Surrogate-model predictions

bulk 2H-WSe2, N on Se's site next to Zn on W's site | ML-estimated HSE06 | binding energy (positive if they attract) (N_Se(0) + Zn_W(0) → N_Se–Zn_W(0)): 0.16 eV